amorphous 47.1In2O3–36.8MgO–16.2SnO2 (mol%) by ML-r2SCAN+rVV10 (remark: a learned potential made the glass) -> per-atom formation energy -2.00 eV atom⁻¹
amorphous Si40Sb17Se15Te28 by ML-r2SCAN with HSE06's shift (remark: a learned potential made the glass; this method failed a lab check) -> predicted Tauc gap energy ET 0.95 eV
Fd-3m YRh2(111) on Pm-3m ZrRu(110) by ML-r2SCAN+rVV10 (remark: this method failed a lab check) -> work per unit area to separate the interface into two free surfaces 3.68 J/m²
GaPaV2O8 in Cmmm, No. 65 by ML-DFT-r2SCAN -> high-frequency dielectric constant ε∞ (r2SCAN) 6.36
Ta3C2 in R-3m, No. 166, paired C-on-Ta and Ta-on-C antisites, charge: 0 by ML-DFT-r2SCAN -> formation energy of a close antisite pair 13.70 eV
Ra3LaTaMg2WO12 in P2_1, No. 4 by ML-r2SCAN+U -> ΔHf -3.15 eV atom⁻¹
Sr3SnRu3Rh in P-6m2, No. 187, (20-23) face by ML-DFT (LDA) -> surface energy γ 1.12 J/m²
amorphous Si0.67Y0.33O1.138N0.465 by ML-r2SCAN with HSE06's shift (remark: a learned potential made the glass; this method failed a lab check) -> predicted Tauc gap energy ET 4.97 eV
BaAg2Ga2 in I4/mmm, No. 139 by ML-DFT-r2SCAN -> shear modulus of elasticity 17.2 GPa
Pd(100)/HfTe3(001) by ML-r2SCAN+rVV10 (remark: this method failed a lab check) -> work per unit area to separate the interface into two free surfaces 2.00 J/m²
Cs4TlPCl12 in I4_1/amd, No. 141, (1 0 1) face, from the bulk band edges by ML-r2SCAN+rVV10 -> valence band maximum below the vacuum level 6.35 eV
amorphous Co54Y23Al23 by ML-DFT-r2SCAN (remark: a learned potential made the glass) -> mass density (ρ) 5.94 g cm⁻³
amorphous Mn11Ge10S57Te22 by ML-r2SCAN+D3 (remark: a learned potential made the glass) -> ΔE_form -0.18 eV atom⁻¹
La4GaBi3As8O32 in P-1 by ML-DFT-r2SCAN -> CBM effective mass 2.51 mₑ
Sr12Nd23BiO48 in Cm, No. 8 by ML-DFT-r2SCAN -> ΔHf -3.38 eV atom⁻¹
ScAlCr2O6 in R3, No. 146, at 300 K by ML-r2SCAN+U -> isotopically pure κph 21.0 W/(m·K)
LiAg2AsCl6 in R3, No. 146 by ML-r2SCAN+rVV10 -> CBM effective mass 1.71 mₑ
Ag9Al2Sn in P4/mmm, No. 123 by ML-DFT-r2SCAN -> ΔHf 0.01 eV atom⁻¹
Y6MgCu2 in Immm, No. 71, (1 0 1) face by ML-DFT-r2SCAN -> surface energy γ 1.11 J/m²
Co2NiZnN in P4/mmm, No. 123 by ML-DFT-r2SCAN -> electrical resistivity at 300 K 37.5 μΩ cm
Ba5Li6Cu5F32 in P2_1, No. 4 by ML-DFT-r2SCAN -> bulk modulus B0 50.0 GPa
CaHI(001) grown on FeAs2(101), lattice match 2 by ML-r2SCAN+rVV10 with HSE06 band edges -> valence band lineup (CaHI measured from FeAs2) -1.86 eV
SrRuAsO in P4/nmm, No. 129, (1 1 2) face by ML-DFT-r2SCAN -> surface energy γ 1.08 J/m²
yttrium hydroxide in P6_3/m, No. 176, (11-20) face by ML-RPBE -> ΔE_ads(NH2) at the RPBE level 1.45 eV
β-Ga1.25Al0.75O3/β-Al0.75In0.5Ga0.75O3 heterojunction, pseudomorphic on β-Ga2O3(001) by an ML model of a dielectric-dependent hybrid + spin-orbit coupling (remark: this method failed a lab check) -> valence band lineup (β-Al0.75Ga1.25O3 measured from β-Al0.75In0.5Ga0.75O3) -0.18 eV
B30H40Cl2O2S2 in P-1, No. 2 by ML-r2SCAN+rVV10 -> effective hole mass 14.9 mₑ
Y4Al2Se3S6 in P321, No. 150 by ML-r2SCAN+D4 -> shear modulus of elasticity 25.8 GPa
TiNi contact to AlAs(001) by ML-DFT-r2SCAN -> interfacial energy σ 0.50 J/m²
SrS3 in P-421m, Ag on S's site by ML-DFT-HSE06 (remark: further charges may be stable) -> charge-state transition level (-/0) referenced to the VBM 1.31 eV
SrAuIn in P2_13, No. 198, (1 0 0) face by ML-r2SCAN+rVV10 -> surface energy γ 0.86 J/m²
monolayer PtSe2 on Al(110) by ML-r2SCAN+rVV10 with HSE06 band edges (remark: this method failed a lab check) -> electron Schottky barrier 0.86 eV
CsRb3Cr4S8 in R-3m, No. 166, (10-14) face by ML-DFT-r2SCAN -> valence band maximum below the vacuum level 3.60 eV